Surrogate-model predictions

ML-estimated HSE06 predicts that B at a site normally held by Hf adjacent to the Zr_Hf substitutional defect in polar orthorhombic HfO2 has a binding energy (attraction positive) for B_Hf(0) + Zr_Hf(0) → B_Hf–Zr_Hf(0) of 0.03 eV.

ML-HSE06 gives an extra, interstitial hydrogen atom paired with a lithium interstitial in zinc-blende InP a neutral complex dissociation energy of 0.84 eV.

estimated HSE06 predicts that the Li_i defect as a nearest neighbour of a single In vacancy in bixbyite In2O3 has a reaction energy gain for v_In(0) + Li_i(+1) → v_In–Li_i(+1) of 0.95 eV.

ML-HSE06 predicts that a complex of Cl in place of one N atom and a Cl interstitial in wurtzite GaN (P63mc) has a complex binding energy for total charge +3 of -0.85 eV.

surrogate HSE06 gives the Lu_Ga-Cu_i pair in β-Ga2O3 a defect-pair binding energy for Lu_Ga(0) + Cu_i(+1) → Lu_Ga–Cu_i(+1) of 0.14 eV.

ML-HSE06 gives B on In's site next to Zr on In's site in In0.5Ga0.5As, with In and Ga in alternate (001) planes (the real alloy is mostly random) a binding energy with the Fermi level at the valence band's top of -0.04 eV.

ML-predicted HSE06 predicts that a nearest-neighbor pair of a Re atom occupying a Si site and As substituting for Si in α-quartz SiO2 has an energy released by the reaction As_Si(+1) + Re_Si(+2) → As_Si–Re_Si(+3) of -1.63 eV.

ML-HSE06 predicts that a Hf atom occupying a Sn site paired with a Sn_O substitution in rutile SnO2 has a binding energy for Hf_Sn(0) + Sn_O(0) → Hf_Sn–Sn_O(0) of 0.27 eV.

ML-estimated HSE06 gives the Na_Ge substitutional defect immediately neighbouring an interstitial Cu atom in rutile GeO2 a binding energy with the Fermi level at the valence band's top of 0.79 eV.

surrogate HSE06 predicts that Zn on the Zr sublattice and C on the O sublattice side by side in monoclinic ZrO2 has a binding energy of the pair in charge state +4 of 3.83 eV.

estimated HSE06 predicts that the O-on-C substitution next to Mn at an interstitial site in cubic diamond (C) has a defect-pair binding energy for O_C(-1) + Mn_i(0) → O_C–Mn_i(-1) of 5.73 eV.

ML-HSE06 gives substitutional Ta on the W site and the F interstitial side by side in 2H-WSe2 an association energy for Ta_W(-1) + F_i(-1) + h⁺ → Ta_W–F_i(-1) of 0.05 eV.

estimated HSE06 predicts that the nearest-neighbour pair of Ni occupying one Si site and interstitial C in silicon has a binding energy at E_F = the conduction band's bottom of 1.56 eV.

surrogate HSE06 predicts that substitutional I on the As site directly beside a single Na atom replacing Ga in zinc-blende GaAs has a binding energy with the Fermi level at the conduction band's bottom of 1.5 eV.

surrogate HSE06 predicts that a nearest-neighbor pair of a F interstitial and a Ga atom occupying a Hf site in Hf0.5Zr0.5O2 in hafnia's polar orthorhombic form, with Hf and Zr in alternate (001) planes has an energy lowering upon pairing, Ga_Hf(-3) + F_i(-1) → Ga_Hf–F_i(-4) of 0.2 eV.

surrogate HSE06 gives a complex of a N_O substitution and substitutional nitrogen on the oxygen sublattice in hexagonal La2O3 a charge-conserving binding energy for N_O(0) + N_O(+2) → N_O–N_O(+2) of 2.2 eV.

surrogate HSE06 gives a nearest-neighbor pair of interstitial Cl and an extra, interstitial Ce atom in ceria (CeO2) (Fm-3m) a binding energy (positive if they attract) (between neutral defects) of 1.43 eV.

ML-predicted HSE06 predicts that the Sn_C-Li_i pair in 3C-SiC has an association energy for Sn_C(0) + Li_i(+1) → Sn_C–Li_i(+1) of 0.45 eV.

ML-estimated HSE06 predicts that Be at an Y site paired with the O vacancy in cubic Y2O3 (Ia-3) has an energy lowering upon pairing, Be_Y(-1) + v_O(0) → Be_Y–v_O(-1) of 0.46 eV.

ML-predicted HSE06 gives C on Al's site next to Sn on Al's site in α-Al2O3 a complex binding energy for total charge -2 of 2.34 eV.

ML-estimated HSE06 gives the first-neighbour pair formed by the Sr-on-Hf substitution and the Be-on-Hf substitution in hafnon, HfSiO4 a binding energy (positive if they attract) (Be_Hf(-1) + Sr_Hf(-2) → Be_Hf–Sr_Hf(-3)) of 0.45 eV.

ML-estimated HSE06 predicts that the Li interstitial immediately neighbouring Al substituting for Zn in wurtzite ZnO has a binding energy (positive if they attract) (Al_Zn(+1) + Li_i(+1) → Al_Zn–Li_i(+2)) of -0.59 eV.

ML-predicted HSE06 gives W replacing a B atom next to an O atom at an interstitial site in BN (F-43m) a binding energy evaluated at mid-gap of 2.07 eV.

ML-predicted HSE06 gives the C interstitial as a nearest neighbour of F at an interstitial site in zinc-blende GaSb a binding energy (positive if they attract) (C_i(0) + F_i(+1) → C_i–F_i(+1)) of 1.05 eV.

ML-predicted HSE06 predicts that the nearest-neighbour configuration of one Ge atom in place of a host Sn atom and one C atom in an interstitial position in romarchite (SnO) has an energy gain upon Ge_Sn(0) + C_i(+2) → Ge_Sn–C_i(+2) of 0.47 eV.

estimated HSE06 predicts that the 1NN complex of Li at an interstitial site with the F-on-O substitution in bixbyite Sc2O3 has a binding energy evaluated at the conduction band's bottom of 0.4 eV.

ML-estimated HSE06 gives Cu on Mg's site next to Ga on Mg's site in periclase (MgO) a binding energy of the pair in charge state 0 of 0.57 eV.

surrogate HSE06 gives a Ga_Si substitution next to nitrogen replacing a silicon atom in SiGe, ordered as zinc blende (the real alloy is random) an energy lowering upon pairing, Ga_Si(-1) + N_Si(0) → Ga_Si–N_Si(-1) of 0.16 eV.

estimated HSE06 predicts that the nearest-neighbour configuration of the Ga_P substitutional defect and a vacancy on the Ga sublattice in zinc-blende GaP has a binding energy (attraction positive) for Ga_P(0) + v_Ga(-1) → Ga_P–v_Ga(-1) of 2.43 eV.

estimated HSE06 predicts that the nearest-neighbour pair of the Mn_i defect and a single O interstitial in germanium has a defect-pair binding energy for Mn_i(+1) + O_i(0) → Mn_i–O_i(+1) of 0.68 eV.

ML-predicted DFT-HSE06 gives interstitial vanadium next to a native nitrogen interstitial in wurtzite aluminum nitride a pairing energy for (N$_{\mathrm{i}}$-vanadium$_{\mathrm{i}}$)$^{1-}$ formed from N$_{\mathrm{i}}^{1-}$ + vanadium$_{\mathrm{i}}^{0}$ (positive means attraction) of 2.03 eV.